All values below are estimates from a machine-learned model of what the named method would give, not calculations or measurements. Some random noise has been added.

Note on SiGe (F-43m) containing the Ag_Si substitutional defect and a single In atom replacing Ge as nearest neighbours: pair binding strength (energy by which the neutral pair lies below its separate neutral constituents) with estimated HSE06 is 1.08 eV.
As for a defect pair in silicon with F at an interstitial site next to an extra Cu atom between lattice sites, the association energy (energy released on pairing, with all species neutral) with estimated HSE06 comes out at 0.33 eV.
Here the work of separation (relaxed separated slabs minus the joined interface, per unit area, with the impurity on its preferred side) for an overlayer of Zn(0001) on Ti-ended 211 MAX-type Ti2AlC(0001) with 1.2e15 S atoms per square centimetre at the buried interface (remark: not checked against measurements) is given by estimated r2SCAN as 0.44 J/m².
The value we adopt for the estimated r2SCAN interfacial segregation energy of Be on the Si sublattice in the interfacial region of Hf2Si/SiGe(001) (remark: an idealized interface) is -1.2 eV.
The estimated r2SCAN functional places the interfacial dopant segregation energy for a single W interstitial at the interface that Si(110) forms with ScSn2 (remark: an idealized interface) at -1.82 eV.
For In on the Si sublattice at the boundary between SiGe(110) and a film of NbC (remark: an idealized interface), estimated r2SCAN gives the interface segregation energy (referenced to the dopant inside the semiconductor, negative if the best interface site attracts it) as -1.1 eV.
At the estimated HSE06 level, the neutral-interstitial binding energy for interstitial Ni held at a vacancy whose nearest neighbours include four Zn in germanium is 1.04 eV.
Result for an extra Co atom between lattice sites and In at a site normally held by Ge in adjacent positions in the SiGe, ordered as zinc blende (the real alloy is random) lattice, estimated HSE06 level, defect binding energy (pair and separate parts all uncharged, positive means bound): 1.3 eV.
For a layer of Mo(110) on a substrate of ZrO2(101) (tetragonal zirconia structure) with a sheet density of 1.2e15 S atoms per cm² sandwiched between them (remark: this method failed a lab check: a work of adhesion's change between two substrates), the estimated r2SCAN+rVV10 relaxed work of adhesion is 0.40 J/m2.
[estimated HSE06] The pair binding energy (neutral charge states, negative if unbound) for the first-neighbour pair formed by interstitial vanadium and the Pd_i defect in polar orthorhombic HfO2 is 1.1 eV.
Result for a single Sc interstitial at the interface that SiGe(001) forms with ZrVSi (remark: an idealized interface), estimated r2SCAN level, segregation energy (best interface site versus semiconductor bulk, negative values favour pile-up): about -1.5 eV.
The predicted solute segregation energy (energy with the dopant at its preferred interface site less that with it in the semiconductor) for an interface between amorphous Ta0.9Nb0.1O2.5 and Si(001) containing a single B atom replacing Si (remark: an idealized interface; a learned potential made the glass), using estimated r2SCAN, is -0.5 eV.
The entry for one N atom in an interstitial position at the boundary between Si(111) and a film of Ag3Sb (remark: an idealized interface) records the estimated r2SCAN dopant segregation energy (positive if the dopant prefers the semiconductor interior to every interface site) as -1.70 eV.
The value we adopt for the estimated HSE06 binding energy of the added interstitial of the S interstitial held at the dopant-decorated vacancy Zn3V in Si (Fd-3m) (remark: all defects neutral) is 5.7 eV.
The defect-pair binding energy for the nearest-neighbour configuration of the P-on-Si substitution and C at an interstitial site in SiGe (remark: all defects neutral), according to estimated HSE06, is 1.3 eV.
With exchange and correlation described by estimated HSE06, the incremental interstitial binding energy for a single Zr interstitial held at the dopant-decorated vacancy Al4V in Si (remark: all defects neutral) is 1.5 eV.
Note that the estimated HSE06 neutral-pair binding energy for the first-neighbour pair formed by the As_Te substitutional defect and one vanadium atom in an interstitial position in ZnTe (F-43m) is about 2.1 eV.
